Estimates, from a fitted model

For each compound: ML-estimated volume per atom [Å³]; ML-estimated thermal conductivity [W/(m K)]; ML-estimated bulk modulus K [GPa]; ML-estimated enthalpy of formation ΔH_f [eV atom⁻¹]
CoH5S2C4N: 12.21 2.2 15.9 -0.06
Te0.85S0.15: 32.0 1.3 18.9 -0.01
N5.6C2.4H8Hg2O4S: 11.12 0.9 18.6 -0.29
YPCu2O6: 11.83 3.0 92 -2.31
BaPH10S3O5 (P-1): 12.28 0.8 19.1 -1.16
CsCa0.98Tm0.02Cl2.31Br0.69: 32.8 0.9 22.5 -2.59
Sr2Ta3CN2Cl17: 25.9 0.8 17.2 -1.59
Ge2Lu2Ni (C2/m, no. 12): 18.52 13 110 -0.86
Ag2F6Hf: 13.74 1.0 57 -2.73
Zn2.67Cd0.33P2: 18.51 2.4 71 -0.34
BiGe: 26.9 13 49.7 0.00
ordered Si0.5Sn0.5F3: 13.38 1.4 29.3 -2.97
B5Co3Mg3O15: 8.58 12 173 -2.41
B6Ba2FK3O12: 13.66 1.5 49.0 -2.86
Fe17Si54: 13.19 10 148 -0.23
DyPtSb: 23.2 3.2 118 -1.28
B9FH8InN2: 10.67 1.9 18.4 -0.44
CoO6TeZn4: 12.94 2.2 115 -1.54
AuCl5Mn: 25.2 1.0 15.6 -0.81
Ge2PrZn2: 19.43 16 75 -0.52
Cs3Se4V: 38.6 0.61 15.3 -1.22
Ba4CdH3N3S2: 20.8 1.2 38.7 -1.02
BiCl10N3P2Se: 26.5 0.79 11.2 -0.53
CrHfO7Te: 11.57 5.2 171 -2.29